Neural-network predictions for possibly hypothetical materials

Q: What does ML-r2SCAN+U give for ScCrO3 (P-1)?
A: The estimated band gap is 2.97 eV.